Estimates, from a fitted model

ML-estimated band gap [eV]
KTe₂MnO₆ | 3.05
monoclinic CuVAuS₃ (space group C2/m, No. 12) | 0.73
Ga0.6B0.4N | 4.36
VSnIr | 0.85
trigonal ZrS₀.₅O₁.₅ (space group P3̄m1, No. 164) | 3.93
CsPb2Cl1.41Br3.59 | 3.83
NaInGe₃Se₈ | 2.22
Sb2PS2 | 1.48
La₀.₆Ti₁.₄O₂.₂₈N₀.₆₆ | 0.70
monoclinic YbI₀.₆Cl₂.₄ (space group C2/m, No. 12) | 3.48
Mn₀.₈Cu₂Mg₀.₂GeSe₄ | 1.52
CaCe₂O₀.₀₂S₃.₉₈ | 2.16
Ag₆Mn₀.₃Co₀.₇Cl₈ | 2.77
BaS4Y2 (space group Pnma) | 2.99
GaS₀.₃₁Te₀.₆₉ | 1.71
Ba2InPO6 | 3.97